Learned estimates of DFT results for possibly hypothetical materials.

We ran ML-r²SCAN+rVV10 with HSE06 band edges on tetragonal TiAl3(112)/cubic CeO2(110) (remark: this method failed a lab check) and found that its φ_Bn is 0.74 eV.
We ran ML-DFT (r2SCAN) on Pb2GeO4 [Pnma, orthorhombic] and found that its m_h is 1.95 mₑ.
We ran ML-r²SCAN+rVV10 with HSE06 band edges on the HfO2(011) (Pbca)/cubic K2Se(110) interface and found that its E_v(film) - E_v(substrate) is -2.02 eV.
We ran ML-DFT (r2SCAN) on Sn5Zn2AlSi7 [R3m, rhombohedral] and found that its shear elastic modulus is 35.8 GPa.
We ran ML-r²SCAN+rVV10 with HSE06 band edges on the point defect At(Se) in MoSeS [P-3m1, trigonal] (remark: further charges may be stable) and found that its charge-state transition level (1+/0) referenced to the VBM is 0.93 eV.
We ran ML-r²SCAN+rVV10 on the (11-20) surface plane of Cd5Se4O [P3m1, trigonal] and found that its E_vac − E_VBM is 6.02 eV.
We ran ML-DFT (r2SCAN) on Ni6ZnGa5 [P-6m2] and found that its enthalpy of formation is -0.35 eV per atom.
When Rb2WO(O2)F4 [Cmc2_1, orthorhombic] is calculated with ML-r²SCAN+rVV10, the estimated band gap is 3.63 eV.
We ran ML-DFT (r2SCAN) on Pd3Sn on β-Ga2O3(100) and found that its interface energy is 1.64 J/m2.
We ran ML-r²SCAN+rVV10 with HSE06 band edges on the cubic ScPdSb(110)/cubic PbSe(110) interface, lattice match 3 and found that its E_v(film) - E_v(substrate) is 0.97 eV.
When amorphous Sr55Ta45 oxide is calculated with ML-r²SCAN+rVV10 (remark: a learned potential made the glass), the ΔE_form is -3.24 eV per atom.
We ran ML-DFT (r2SCAN) on amorphous Zr39Si27Ti17Co17 (remark: a learned potential made the glass; the modulus is about 15% above a fully relaxed glass's) and found that its E is 129 GPa.
We ran ML-r²SCAN+rVV10 on TiAl(101) on Mo2N(100) (anti-anatase structure) (remark: this method failed a lab check) and found that its ideal work of separation is 3.79 J/m2.
When the (210) surface plane of CeMg2Si2 [P4/mmm, tetragonal] is calculated with ML-DFT (r2SCAN), the E_vac − E_F is 3.69 eV.
We ran ML-r²SCAN+rVV10 on Mg(SCF)2·4H2O [P21/c] and found that its m_h is 9.4 mₑ.
We ran ML-r²SCAN+rVV10 on a learned potential's paths on Cl hopping between interstitial positions in Ba5Sb3Cl [I4/mcm, tetragonal] (ion charge: -1, path: the easiest) and found that its diffusion energy barrier is 0.64 eV.